Rough figures, taken from calculations and perturbed at random

We ran approximate HSE on a nearest-neighbor As(N)–Mg(Ga) pair in wurtzite gallium nitride (P6_3mc) (remark: As_N–Mg_Ga can rearrange into a lower defect) and found that its binding energy (positive if they attract) (between neutral defects) is 0.88 eV. We ran approximate HSE on a nearest-neighbor N(O)–Sr(Hf) pair in monoclinic hafnium oxide (P2_1/c) and found that its transition level above valence band (+3/+2) is 0.88 eV. We ran approximate HSE on Ge on Zr's site next to N on O's site in monoclinic ZrO2 (P21/c) (remark: Ge_Zr–N_O(+5) has rearranged away from the named sites) and found that its binding energy (positive if they attract) (Ge_Zr(0) + N_O(+5) → Ge_Zr–N_O(+5)) is 1.3 eV. We ran approximate HSE on a nearest-neighbor N(O)–P(Si) pair in quartz (silica) (P3_221) (remark: the host may rearrange around N_O–P_Si(-2)) and found that its transition level below conduction band (0/-2) is 0.79 eV. When a nearest-neighbor B(C)–B(Si) pair in 4H-silicon carbide is calculated with approximate HSE, the binding energy (positive if they attract) (between neutral defects) is 1.81 eV. We ran approximate HSE on a nearest-neighbor Si(Al)–V(Al) pair in θ-alumina (C2/m) (remark: the host may rearrange around Si_Al–v_Al(+1)) and found that its binding energy (positive if they attract) (Si_Al(+1) + v_Al(0) → Si_Al–v_Al(+1)) is 0.08 eV. When diffusion of carbon-site silicon via carbon vacancies in diamond-cubic carbon (Fd-3m) (q=-2) is calculated with approximate r²SCAN, the migration barrier (in all three dimensions) is 7.97 eV.